{"formula": "PdGa/indium phosphide (001) metal-semiconductor junction", "xc": "ML-r²SCAN with HSE06 band edges", "remark": "this method failed a lab check", "ΦBn [eV]": 0.4}